Machine-learning estimates for materials that may not exist (not first-principles results)

We ran ML-r2SCAN+rVV10 on C12H11NO3 (P-1) and found that its elastic stiffness C33 is 27 GPa.
We ran ML-r²SCAN on Mg₃Ca₂ (Immm) and found that its elastic stiffness C33 is 52 GPa.
We ran ML-r2SCAN+rVV10 on K2Pt(OH)6 (P-3) and found that its elastic stiffness C33 is 65 GPa.
We ran ML-r2SCAN+rVV10 on ZnCa₂P₂ (Pnnm) and found that its elastic stiffness C33 is 113 GPa.
We ran ML-r²SCAN on Bi₂RuHf₆ (P6̄2m) and found that its elastic stiffness C33 is 176 GPa.
We ran ML-r²SCAN on Ga₂CuRh₂ (P4/mbm) and found that its elastic stiffness C33 is 256 GPa.
When TiSi₉Pb₂O₂₄ (P2₁/m) is calculated with ML-r²SCAN, the elastic stiffness C33 is 98 GPa.
We ran ML-r²SCAN on SrOCu4Sn2 (P-6m2) and found that its elastic stiffness C33 is 95 GPa.
When ZrCaN₂ (R3̄m) is calculated with ML-r²SCAN, the elastic stiffness C33 is 349 GPa.
We ran ML-r²SCAN on Sr2IrAu2 (C2/m) and found that its elastic stiffness C33 is 88 GPa.
When Bi₃TeS₂ (P3̄m1) is calculated with ML-r2SCAN+rVV10, the elastic stiffness C33 is 30 GPa.
When ScTe₃MoRhO₃ (P4₂/mnm) is calculated with ML-r²SCAN, the elastic stiffness C33 is 102 GPa.
We ran ML-r²SCAN on W₂NbHf₉C₆Se₆ (R3m) and found that its elastic stiffness C33 is 279 GPa.
When CuNiGe₂ (P4/mmm) is calculated with ML-r²SCAN, the elastic stiffness C33 is 210 GPa.
When Zn₂CdBaF₈ (P1̄) is calculated with ML-r²SCAN, the elastic stiffness C33 is 84 GPa.
We ran ML-r2SCAN+rVV10 on ScBiCdSr (I4/mmm) and found that its elastic stiffness C33 is 65 GPa.